Estimates, from a fitted model

For each compound: ML-estimated bandgap [eV]; ML-estimated static dielectric constant ε_s; ML-estimated Debye temperature [K]; ML-estimated volume modulus [GPa]
Cu0.65Ga0.246In0.369Ge0.375Se2 (I-42d) 1.4, 11.7, 231, 47.6
AuBrS 1.9, 8.3, 121, 18.0
Ce4O9Rb2 3.4, 17.3, 364, 101
Ce8Sb2S14.8Se0.2 2.0, 21.6, 271, 61
Bi2W0.75S0.25Br2O11 3.5, 23.2, 227, 44.1
CLaS3 3.1, 12.5, 268, 47.1
Na2ZnGe2O6 4.3, 7.0, 377, 60
Cu3Ti2F12C4Br0.2N1.8O10 3.0, 6.5, 285, 22.8
CsNdSe3 (P2_1/c, No. 14) 1.7, 12.8, 169, 27.6
NiO4Se8 1.9, 8.6, 218, 27.1
CsScSe2O5.8Te0.2 4.7, 9.4, 265, 34.1
Bi2Te1.54Se1.46 0.22, 95, 172, 40.6
ISY 3.7, 9.1, 182, 23.0
B3Nb9O31PTl3 3.3, 42.6, 400, 110
AsF6Mg 6.7, 4.90, 359, 17.6
La3Na0.05Cu0.95GeSe7 2.0, 15.5, 233, 57
Mg3Sb0.98Bi1.02 0.16, 30.4, 200, 42.3
HgS0.75Te0.25 0.55, 20.6, 150, 55
N3PTi 2.1, 21.3, 742, 164
Na3PdF5 3.2, 5.5, 351, 44.2
Cs2In2S6Si 3.4, 8.6, 181, 19.7
K2NaO4V 3.9, 7.6, 335, 38.0
Sn0.05Ba2.95Ho2P4S16 3.2, 10.4, 245, 34.0
CrCl2.25Br0.75 (C2/m) 2.0, 5.6, 221, 20.7